{"formula": "Lu2Si2O7", "sg": "P21/c", "case": "at 300 K", "xc": "ML-r2SCAN", "isotopically pure κ_ph [W/m-K]": 6.8}
{"formula": "Fm-3m CaO(100) on P42/nmc ZrO2(001)", "xc": "ML-r2SCAN+rVV10 with HSE06 band edges", "valence band lineup (film measured from the substrate) [eV]": 2.00}
{"formula": "Ge1 Nb1 Rh1", "sg": "Pnma", "xc": "ML-r2SCAN+rVV10", "modulus of rigidity (G) [GPa]": 102}
{"formula": "Fm-3m LaSb(100) on C2/m AlNbO4(001)", "xc": "ML-r2SCAN+rVV10", "remark": "this method failed a lab check", "interface separation energy [J/m^2]": 0.54}
{"formula": "Al2 Cr3 F18 Sc1 (001)", "sg": "I4̄m2", "case": "from the bulk band edges", "xc": "ML-HSE06", "IP [eV]": 10.54}
{"formula": "Al₃Ca electrode on Al₂O₃, with 4.5 interfacial O atoms per nm²", "xc": "ML-r2SCAN", "remark": "a learned potential made the glass", "unrelaxed W_ad [J/m^2]": 2.22}
{"formula": "Ag1 Fe8 Si8 (001)", "sg": "Immm", "xc": "ML-r2SCAN", "adsorption energy E_ads of F at the r2SCAN level [eV]": -0.83}
{"formula": "amorphous P-Mg-Nb-Si-O (cation ratio P:Mg:Nb:Si = 44:26:19:11)", "xc": "ML-r2SCAN+rVV10", "remark": "a learned potential made the glass", "energy of formation [eV per atom]": -2.73}
{"formula": "Mn1 O3 Ta1", "sg": "P3̄1m", "xc": "ML-r2SCANh", "static dielectric constant": 23.8}
{"formula": "Au1 Mg1 Pd5", "sg": "P4/mmm", "xc": "ML-r2SCAN", "unscreened plasma frequency [eV]": 5.56}
{"formula": "amorphous tantalum-germanium-sulfur (6 at.% Ta, 22 at.% Ge and 72 at.% S)", "xc": "ML-r2SCAN+D3", "remark": "a learned potential made the glass", "estimated electronic band gap ignoring tail states [eV]": 2.23}
{"formula": "Cu4 Ru1 Zr5", "sg": "P4/mmm", "xc": "ML-r2SCAN, from the Fermi surface", "mean intraband plasma frequency [eV]": 3.60}
{"formula": "Hg0.625Mg0.375Se/Ge on InP(001)", "xc": "ML-HSE06+SOC", "remark": "this method failed a lab check", "valence band lineup (first layer measured from the second layer) [eV]": -1.07}
{"formula": "In2GeTe4", "sg": "R-3m", "case": "(0001) surface, from the bulk band edges", "xc": "ML-r2SCAN+rVV10", "IP [eV]": 5.02}
{"formula": "SrCrSi2O6", "sg": "C2/c", "case": "(011) surface", "xc": "ML-r2SCAN+U", "IP [eV]": 3.76}
{"formula": "O2 Si1 Tl1 (100)", "sg": "Ima2", "xc": "ML-r2SCAN", "specific surface energy [J/m^2]": 0.40}
{"formula": "Ge1 Li1 N3 Si1 (010)", "sg": "Cc", "case": "from the bulk band edges", "xc": "ML-r2SCAN", "IP [eV]": 6.09}
{"formula": "CuPd(110)/TiO2-terminated BaTiO₃(001) interface", "xc": "ML-r2SCAN+rVV10", "remark": "this method failed a lab check", "work of interfacial separation per unit area [J/m^2]": 1.48}
{"formula": "amorphous Mg₂₃.₇Si₁₅.₄La₄.₈O₄₄.₉N₁₁.₂", "xc": "an ML model of a learned potential", "mass per unit volume [g cm⁻³]": 3.41}
{"formula": "Zr₅Si₃/Ge(110) metal-semiconductor junction", "xc": "ML-r2SCAN", "areal energy density of the interface [J/m^2]": 0.36}
{"formula": "Au(100) [Fm3̄m]/ThRh₃(111) [Pm3̄m] interface, coincidence cell 2", "xc": "ML-r2SCAN+rVV10", "remark": "this method failed a lab check", "interface separation energy [J/m^2]": 3.25}
{"formula": "Al2 Ca3 Os1 Re1 (110)", "sg": "I4₁md", "xc": "ML-r2SCAN", "work function φ [eV]": 2.98}
{"formula": "Cl1 Sb1 Sr2", "sg": "R3̄m", "xc": "ML-r2SCAN+rVV10", "formation energy [eV per atom]": -1.84}
{"formula": "amorphous Zr0.8Er0.2O1.9 on GaN", "xc": "ML-r2SCAN with hybrid band edges", "remark": "a learned potential made the glass; this method failed a lab check; 4f levels left out", "conduction band discontinuity (barrier for electrons) [eV]": 1.37}